ML estimates for real and hypothetical materials:

formula  theory  remark  electron barrier from the first layer into the second [eV]
In0.1875Al0.125Ga0.6875N/AlxGa1−xN (x = 0.875) interface, coherently strained to (0001)-oriented GaN  ML-HSE06+SOC  this method failed a lab check  1.49
InxGa1−xSb (x = 0.25)/In0.0625Al0.3125Ga0.625Sb interface, coherently strained to (001)-oriented GaSb  ML-HSE06+SOC  this method failed a lab check  0.36
Al0.875Ga0.125P0.5625Sb0.4375/Si0.34375Ge0.65625 on Ge(001)  ML-HSE06+SOC  this method failed a lab check  -0.05
In0.0625Al0.8125Ga0.125N/Mg0.125Cd0.125Zn0.75O interface, coherently strained to (10−10)-oriented GaN  ML-HSE06+SOC  this method failed a lab check  -1.15
AlAs1−xPx (x = 0.6875)/ZnxCd1−xS (x = 0.3125) interface, coherently strained to (001)-oriented In0.0625Ga0.9375P  ML-HSE06+SOC  this method failed a lab check  -0.32
In0.8125Al0.1875As0.625Sb0.375/AlSb interface, coherently strained to (110)-oriented In0.555Ga0.445As  ML-HSE06+SOC  this method failed a lab check  0.43
In0.1875Al0.125Ga0.6875As/GaAs1−xPx (x = 0.1875) interface, coherently strained to (001)-oriented In0.0625Al0.9375As  ML-HSE06+SOC  this method failed a lab check  0.15
AlxGa1−xP (x = 0.8125)/GaAs1−xPx (x = 0.125) interface, coherently strained to (001)-oriented In0.25Ga0.75As  ML-HSE06+SOC  this method failed a lab check  0.18
CdS1−xSex (x = 0.8125)/In0.6875Al0.3125As0.875Sb0.125 interface, coherently strained to (001)-oriented ZnTe  ML-HSE06+SOC  this method failed a lab check  0.16
In0.375Ga0.625As/Al0.5625Ga0.4375As0.625Sb0.375 on InP(001)  ML-HSE06+SOC  this method failed a lab check  0.91
HgxMg1−xS (x = 0.125)/In0.125Ga0.875As0.6875Sb0.3125 interface, coherently strained to (001)-oriented GaAs  ML-HSE06+SOC  this method failed a lab check  -0.10
Hg0.3125Mg0.6875S0.625Te0.375/In0.25Al0.25Ga0.5As0.25Sb0.75 on InAs(001)  ML-HSE06+SOC  this method failed a lab check  0.23
In0.375Al0.625N/Al0.5625Ga0.4375N on ZnO(0001)  ML-HSE06+SOC  this method failed a lab check  0.97
InxGa1−xAs (x = 0.375)/AlAs1−xSbx (x = 0.3125) interface, coherently strained to (001)-oriented InP  ML-HSE06+SOC  this method failed a lab check  0.75
In0.8125Al0.1875As/Al0.9375Ga0.0625As0.625Sb0.375 on In0.9375Al0.0625P(110)  ML-HSE06+SOC  this method failed a lab check  0.69
Ge/Hg0.25Zn0.5Cd0.25S interface, coherently strained to (001)-oriented InP  ML-HSE06+SOC  this method failed a lab check  -0.06